Estimates for ideal, clean interfaces

La(111)/B-terminated AlB₂(0001) by surrogate r2SCAN+rVV10 (remark: this method has passed no lab check, and failed one on pairs that react) → work of separation W_sep 3.74 J/m²